Typical ML-estimated Debye temperature of NdAuTe4: 170 K
In TiBi, ML-estimated Debye temperature Θ_D is 320 K.